Properties predicted by machine learning for known or invented materials (not calculations):

## Cu(001)/Nb-terminated 211 MAX-type Nb2AlC(0001)
ML-r2SCAN+rVV10 results
remark: this method failed a lab check
contact angle: 0 degrees

## Zn(0001)/fluorite-type ThO2(110)
ML-r2SCAN+rVV10 results
remark: this method failed a lab check
contact angle: 43 degrees

## Ba(110)/rhombohedral perovskite-type LaAlO3(11−20)
ML-r2SCAN+rVV10 results
remark: this method failed a lab check
contact angle: 0 degrees

## Fe(110)/SiC(10−10) (4H type)
ML-r2SCAN+rVV10 results
remark: this method failed a lab check
contact angle: 71 degrees

## TiN(001)/TiAl-terminated antiperovskite-type Ti3AlC(001)
ML-r2SCAN+rVV10 results
remark: this method failed a lab check
contact angle: 84 degrees

## Ba(110)/niobium monoxide-type NbO(110)
ML-r2SCAN+rVV10 results
remark: this method failed a lab check
contact angle: 0 degrees

## Au(001)/litharge-type SnO(001)
ML-r2SCAN+rVV10 results
remark: this method failed a lab check
contact angle: 101 degrees

## Ir(001)/rock salt-type HfC(001)
ML-r2SCAN+rVV10 results
remark: this method failed a lab check
contact angle: 83 degrees

## Co(0001)/Si-terminated W5Si3-type W5Si3(110)
ML-r2SCAN+rVV10 results
remark: this method failed a lab check
contact angle: 63 degrees

## Cu3Au(111)/rock salt-type TiN(110)
ML-r2SCAN+rVV10 results
remark: this method failed a lab check
contact angle: 52 degrees

## Sn(100)/rock salt-type MgO(110)
ML-r2SCAN+rVV10 results
remark: this method failed a lab check
contact angle: 43 degrees

## Ta(110) on Ta-ended TaN(0001) (tungsten carbide structure)
ML-r2SCAN+rVV10 results
remark: this method failed a lab check
contact angle: 11 degrees

## TiN(001)/ZrO2(101) (tetragonal zirconia type)
ML-r2SCAN+rVV10 results
remark: this method failed a lab check
contact angle: 103 degrees

## TiN(001)/HfO2(001) (baddeleyite type)
ML-r2SCAN+rVV10 results
remark: this method failed a lab check
contact angle: 106 degrees

## Re(0001)/Si3N4(10−10) (α-silicon nitride type)
ML-r2SCAN+rVV10 results
remark: this method failed a lab check
contact angle: 99 degrees

## Ag(111)/β-YF3-type YF3(111)
ML-r2SCAN+rVV10 results
remark: this method failed a lab check
contact angle: 128 degrees

## Pd(001)/TaN(001) (rock salt type)
ML-r2SCAN+rVV10 results
remark: this method failed a lab check
contact angle: 32 degrees

## Au(001)/C40-type TaSi2(10−11)
ML-r2SCAN+rVV10 results
remark: this method failed a lab check
contact angle: 2 degrees

## Ru(0001)/zircon-type HfSiO4(101)
ML-r2SCAN+rVV10 results
remark: this method failed a lab check
contact angle: 126 degrees

## Tl(0001)/Hf-terminated orthorhombic perovskite-type SrHfO3(101)
ML-r2SCAN+rVV10 results
remark: this method failed a lab check
contact angle: 68 degrees

## Ta(110)/ζ-Fe2N-type V2C(110)
ML-r2SCAN+rVV10 results
remark: this method failed a lab check
contact angle: 49 degrees

## Ce(001)/Ti-terminated 312 MAX-type Ti3AlC2(0001)
ML-r2SCAN+rVV10 results
remark: this method failed a lab check
contact angle: 8 degrees

## Zn(0001)/orthorhombic perovskite-type CaZrO3(001)
ML-r2SCAN+rVV10 results
remark: this method failed a lab check
contact angle: 71 degrees

## Sn(100)/Ga2O3(010) (β-gallia type)
ML-r2SCAN+rVV10 results
remark: this method failed a lab check
contact angle: 17 degrees